Rough figures, taken from calculations and perturbed at random

* 4H-SiC, Mg_Si-V_Si complex: approximate HSE06 (remark: Mg_Si–v_Si(0) can rearrange into a lower defect; Mg_Si–v_Si can rearrange into a lower defect; v_Si can rearrange into a lower defect) neutral binding energy 1.27 eV
* monoclinic ZrO2, Al on Zr's site next to Hf on Zr's site: approximate HSE06 binding energy (positive if they attract) (Fermi level at the conduction band's bottom) -0.04 eV
* β-Si3N4 (P63/m), vacancy of Si next to interstitial O: approximate HSE06 (remark: v_Si–O_i(-1) can rearrange into a lower defect; v_Si–O_i can rearrange into a lower defect; v_Si can rearrange into a lower defect) binding energy (positive if they attract) (v_Si(-1) + O_i(0) → v_Si–O_i(-1)) 2.92 eV
* HfZrO4 (Pc), Ti_Hf-Y_Hf complex, an ordered alloy: approximate HSE06 charge-neutral pair binding energy -0.26 eV
* alpha-quartz SiO2 (P3221), nearest-neighbor pair of Sn replacing a Si atom and C at an O site: approximate HSE06 binding energy evaluated at mid-gap 0.65 eV
* zircon, ZrSiO4, V_Si defect adjacent to F at a site normally held by O: approximate HSE06 (remark: F_O–v_Si can rearrange into a lower defect; v_Si(0) can rearrange into a lower defect; the host may rearrange around v_Si(0); v_Si can rearrange into a lower defect) binding energy for all-neutral constituents 5.87 eV
* β-Ga2O3, nearest-neighbour pair of Zr on the Ga sublattice and C substituting for O: approximate HSE06 (remark: C_O–Zr_Ga(+4) has rearranged away from the named sites; C_O–Zr_Ga(+4) may not be converged) pair binding energy (C_O(+3) + Zr_Ga(+1) → C_O–Zr_Ga(+4)) -0.75 eV
* wurtzite AlN (P63mc), H_i defect directly beside O occupying one N site: approximate HSE06 binding energy of the 0 complex 0.98 eV
* baddeleyite-type HfO2, Ca in place of one Hf atom paired with S at an O site: approximate HSE06 stabilization energy of the pair in Ca_Hf(-2) + S_O(+4) → Ca_Hf–S_O(+2) 3.23 eV
* orthorhombic Si2N2O, F on the O sublattice and N substituting for O on neighbouring sites: approximate HSE06 (remark: F_O–N_O(-2) has rearranged away from the named sites) complex binding energy with E_F at the conduction band's bottom -0.4 eV
* bulk hexagonal BN, Al on B's site next to Be on B's site: approximate HSE06 ε(+1/0) referenced to the valence band edge -0.25 eV
* La2O3 (P-3m1), interstitial Zn diffusion, hexagonal, charge 0: approximate r2SCAN migration enthalpy (within the (0 0 1) plane) 0.66 eV
* InGaZnO4 (P2/m), Si_Ga-V_Zn complex, an ordered alloy: approximate HSE06 reaction energy gain for Si_Ga(+1) + v_Zn(-2) → Si_Ga–v_Zn(-1) 1.17 eV
* diamond (C), 1NN complex of the S_C substitutional defect with an interstitial C atom: approximate HSE06 (remark: the host may rearrange around S_C–C_i(-1)) binding energy evaluated at the conduction band's bottom 5.73 eV
* cubic In2O3, nearest-neighbor pair of N in place of one O atom and Ga in place of one In atom: approximate HSE06 +2/+1 level below the conduction band minimum 1.09 eV
* GaAs, interstitial Au in charge state +1, zinc-blende: approximate HSE06 rate-limiting migration barrier (in all three dimensions) 0.31 eV